Learned estimates of DFT results for possibly hypothetical materials:

[ML-r2SCAN+rVV10 with HSE06 band edges] ZrO2 (001) (P42/nmc)/ScAlN2 (110) (Pmc21) [wurtzite (10-10)]: valence-band offset (ZrO2 minus ScAlN2) = -2.02 eV
[ML-r2SCAN+rVV10] triclinic Hf6O14 (space group P-1) (remark: without LO-TO splitting): highest optical phonon frequency at Γ = 920 cm⁻¹
[ML-r²SCAN] monoclinic B2CrS6Sb3 (space group Pm): estimated band gap = 0.00 eV
[ML-r²SCAN] Zr8MgTi9B36 (space group R-3m): ΔEf = -1.02 eV per atom